Task: estimate the ML-DFT (r2SCAN) result for Y₂SbIr₄Ge₃ (P4̄m2).
Answer: imaginary part of the interband dielectric function at 5 eV 9